Estimated by a model fitted to DFT

a hexagonal Ti(0001)/tetragonal CuGaSe<sub>2</sub>(101) junction was studied in ML-estimated r2SCAN+rVV10 (remark: this method failed a lab check: work of separation), where its ideal work of separation equals 2.7 J m-2.
Within ML-estimated r2SCAN+rVV10, a rhombohedral SrCeN<sub>2</sub>(10-14)/tetragonal BaO<sub>2</sub>(001) junction is found to have an ideal work of separation of 1.4 J m-2.
Within ML-estimated r2SCAN+rVV10, Cmcm ScGe2(021) on Pm-3m CsCl(110) (remark: this method failed a lab check: work of separation) is found to have an ideal work of separation of 0.4 J m-2.
I4/mmm NbGa3(001) on P-3m1 Rb2PtC2(10-10) was studied in ML-estimated r2SCAN+rVV10 (remark: this method failed a lab check: work of separation), where its ideal work of separation equals 0.5 J m-2.
the interface between Ce(111) and Si<sub>3</sub>N<sub>4</sub>(10−10) (β-silicon nitride structure) was studied in ML-estimated r2SCAN+rVV10 (remark: this method failed its lab check), where its ideal work of separation equals 2.5 J m-2.
a cubic AlAs(110)/rhombohedral SrCN<sub>2</sub>(01-12) junction was studied in ML-estimated r2SCAN+rVV10, where its ideal work of separation equals 1.3 J m-2.
Pnma NiGe(001) on Pm-3m ScPd3(100) was studied in ML-estimated r2SCAN+rVV10, where its ideal work of separation equals 3 J m-2.
an orthorhombic Ru<sub>5</sub>Si<sub>3</sub>(010)/orthorhombic AlGaN<sub>2</sub>(100) [wurtzite (11-20)] junction was studied in ML-estimated r2SCAN+rVV10 (remark: this method failed a lab check: work of separation), where its ideal work of separation equals 2.4 J m-2.
a cubic Mo<sub>3</sub>Si(100)/cubic Rb<sub>2</sub>Se(111) junction was studied in ML-estimated r2SCAN+rVV10 (remark: this method failed a lab check: work of separation), where its ideal work of separation equals 1 J m-2.
Within ML-estimated r2SCAN+rVV10, I41/a CaZnF4(101) on C2/c BiVO4(110) is found to have an ideal work of separation of 1.2 J m-2.
Within ML-estimated r2SCAN+rVV10, an orthorhombic Sb<sub>2</sub>S<sub>3</sub>(100)/β-Mg<sub>2</sub>Si(111) junction is found to have an ideal work of separation of 0.5 J m-2.
a tetragonal FePt(101)/hexagonal PrBr<sub>3</sub>(11-20) junction was studied in ML-estimated r2SCAN+rVV10 (remark: this method failed a lab check: work of separation), where its ideal work of separation equals 0.6 J m-2.
Within ML-estimated r2SCAN+rVV10, a tetragonal Rb<sub>2</sub>HgO<sub>2</sub>(001)/cubic CsPbBr<sub>3</sub>(100) junction is found to have an ideal work of separation of 0.3 J m-2.
the interface between Pt(001) and Ti-terminated Ti<sub>2</sub>SC(0001) (211 MAX type) was studied in ML-estimated r2SCAN+rVV10 (remark: this method has passed no lab check, and failed one on pairs that react), where its ideal work of separation equals 6.5 J m-2.
a hexagonal Cd(0001)/tetragonal Ta<sub>2</sub>B(001) junction was studied in ML-estimated r2SCAN+rVV10, where its ideal work of separation equals 2.5 J m-2.
a tetragonal W<sub>2</sub>B(211)/cubic ZrOS(110) junction was studied in ML-estimated r2SCAN+rVV10 (remark: this method failed a lab check: work of separation), where its ideal work of separation equals 2.1 J m-2.
Within ML-estimated r2SCAN+rVV10, a cubic Laves phase ScNi<sub>2</sub>(111)/hexagonal perovskite Ba<sub>5</sub>Nb<sub>4</sub>O<sub>15</sub>(0001) junction (remark: this method failed a lab check: work of separation) is found to have an ideal work of separation of 2.5 J m-2.
a CsCl-type NdZn(100)/tetragonal Nb<sub>4</sub>N<sub>5</sub>(100) junction was studied in ML-estimated r2SCAN+rVV10, where its ideal work of separation equals 2.9 J m-2.
Within ML-estimated r2SCAN+rVV10, a hexagonal Ta<sub>2</sub>AlC(0001)/rhombohedral Al<sub>2</sub>O<sub>3</sub>(01-12) junction (remark: this method failed a lab check: work of separation) is found to have an ideal work of separation of 2.4 J m-2.
Within ML-estimated r2SCAN+rVV10, the interface between CuZn(110) and NiGe(011) (MnP type) (remark: this method has passed no lab check, and failed one on pairs that react) is found to have an ideal work of separation of 2.3 J m-2.
an orthorhombic PdGe(011)/tetragonal ZrSiSe(001) junction was studied in ML-estimated r2SCAN+rVV10, where its ideal work of separation equals 0.6 J m-2.
Within ML-estimated r2SCAN+rVV10, P21/c Pd7Se2(001) on Pnma CoB(210) is found to have an ideal work of separation of 2.9 J m-2.
Within ML-estimated r2SCAN+rVV10, a cubic Ir(110)/C49 ZrSi<sub>2</sub>(001) junction is found to have an ideal work of separation of 5.1 J m-2.
Within ML-estimated r2SCAN+rVV10, a tetragonal CuAl<sub>2</sub>(101)/tetragonal CrO<sub>2</sub>(110) junction is found to have an ideal work of separation of 2.3 J m-2.
Within ML-estimated r2SCAN+rVV10, P4/mmm FePt(001) on I4/mcm Hf2Ge(112) is found to have an ideal work of separation of 4.1 J m-2.
a cubic Pd<sub>13</sub>Te<sub>3</sub>(100)/fcc Co(100) junction was studied in ML-estimated r2SCAN+rVV10, where its ideal work of separation equals 3.1 J m-2.
Within ML-estimated r2SCAN+rVV10, a CsCl-type TmTl(110)/TiO<sub>2</sub>(101) (I4<sub>1</sub>/amd) junction (remark: this method failed a lab check: work of separation) is found to have an ideal work of separation of 2.1 J m-2.
Within ML-estimated r2SCAN+rVV10, a fcc Co(100)/tetragonal Ta<sub>4</sub>N<sub>5</sub>(001) junction is found to have an ideal work of separation of 2.5 J m-2.
Within ML-estimated r2SCAN+rVV10, P21/m Nb2Se3(10-1) on R-3m AgInO2(01-12) (remark: this method failed a lab check: work of separation) is found to have an ideal work of separation of 0.8 J m-2.
Within ML-estimated r2SCAN+rVV10, a tetragonal Y<sub>2</sub>BiO<sub>2</sub>(001)/cubic NaBr(110) junction (remark: this method failed a lab check: work of separation) is found to have an ideal work of separation of 0.7 J m-2.
Pm-3m NbIr3(111) on P63/mmc MoTe2(0001) was studied in ML-estimated r2SCAN+rVV10 (remark: this method failed a lab check: work of separation), where its ideal work of separation equals 1.5 J m-2.
Within ML-estimated r2SCAN+rVV10, a tetragonal Ti<sub>5</sub>Si<sub>4</sub>(001)/tetragonal Nb<sub>5</sub>Se<sub>4</sub>(100) junction is found to have an ideal work of separation of 1.8 J m-2.